Compound	Symmetry	System	Theory	Median τph (heat carriers) [ps]
yttrium copper oxide Y₂CuO₄	P4/ncc	T = 300 K	ML-r2SCAN	7.3
AgIn₃P₂S₂	P-4m2	T = 300 K	ML-r2SCAN+rVV10	6.0
Zn₃NiTe₄O₁₆	C2	T = 300 K	ML-r2SCAN+U	15.6
scandium magnesium chromium sulfide ScMg₂Cr₃S₈	R-3m	T = 300 K	ML-r2SCAN	35.7
barium gold fluoride BaAu₂F₈	P2₁/c	T = 300 K	ML-r2SCAN+U	5.9
cesium copper selenide CsCuSe₃	C2/c	T = 300 K	ML-r2SCAN+rVV10	6.6
Mg2Hg2SeS3	I-42d	at 300 K	ML-r2SCAN+rVV10	4.9
titanium tin nitride TiSnN₂	Pna2₁	T = 300 K	ML-r2SCAN	30.0
Na₆BeZn₄HgP₆	P2/m	T = 300 K	ML-r2SCAN	6.7
Cu2MgSiTe2S2	C2	at 300 K	ML-r2SCAN	49
SrMg₅CdGaSb₇	P-1	T = 300 K	ML-r2SCAN	12.0
magnesium cobalt rhodium sulfide MgCoRhS₄	Imma	T = 300 K	ML-r2SCAN	38.7